None of the values below was calculated or measured; each is a machine-learned estimate of what the named method would yield. Some random noise has been added.

For Sn(100) bonded to LiTaO3(11-20) with 2.5 atoms of O per square nanometre in between (remark: not checked against measurements), the relaxed interfacial work of separation expected from surrogate DFT-r2SCAN is 0.8 J/m^2.
[surrogate DFT-r2SCAN] The film-substrate work of separation (including relaxation, with the impurity remaining on the surface where it is more stable) for Cu(111) in contact with MoO2(010) across an interface containing B at 0.42 monolayer coverage (remark: not checked against measurements) is 1.11 J/m^2.
Question: For LiNbO3(11-20) coated with Pt(111), with 3.7 atoms/nm² of Mg at the boundary (remark: not checked against measurements), what is the relaxed film-substrate work of separation in surrogate DFT-r2SCAN? Answer: 1.19 J/m^2.
Checked the surrogate r2SCAN+rVV10 relaxed work of adhesion for Al(111) on Hf-terminated HfB2(0001) with 6.7 atoms of B per square nanometre trapped beneath the film (remark: this method has passed no lab check, and failed one on pairs that react) and got about 3.56 J/m^2.
Using surrogate r2SCAN+rVV10, we find that the work of separation after relaxation for the Sn(100)/ε-TaN-structured TaN(10-11) junction incorporating 13.5 atoms/nm² of Mn (remark: this method has passed no lab check, and failed one on pairs that react) is 3.7 J/m^2.
Note that the surrogate DFT-r2SCAN relaxed film-substrate work of separation for an interface holding 7.9 atoms of Al per square nanometre between Sn(100) and CaF2(111) (remark: not checked against measurements) is 0.26 J/m^2.
Surrogate DFT-r2SCAN relaxed work of separation for a layer of Cu(111) on a substrate of ε-TaN-structured TaN(11-20) with 2.6e14 B atoms per square centimetre sandwiched between them (remark: not checked against measurements): 1.85 J/m^2.
What does surrogate DFT-r2SCAN give for the work of separation after relaxation of Ru(0001)/PbO(001) with S at an areal density of 10.5 nm^-2 between film and substrate (remark: not checked against measurements)? 0.0 J/m^2.
Using surrogate DFT-r2SCAN, we find that the relaxed work of separation for an overlayer of CuAu(101) on Ru-terminated RuSi(111) with an amount of S equivalent to 0.56 ML at the buried interface (remark: not checked against measurements) is 0.4 J/m^2.
For the relaxed adhesion energy (work per area to split the interface, minimized over which surface keeps the impurity) of an overlayer of Mo(110) on polar orthorhombic hafnia-structured ZrO2(210) with Cr at an areal density of 2.6 nm^-2 at the buried interface (remark: this method failed a lab check: a work of adhesion's change between two substrates), surrogate r2SCAN+rVV10 yields about 2.34 J/m^2.
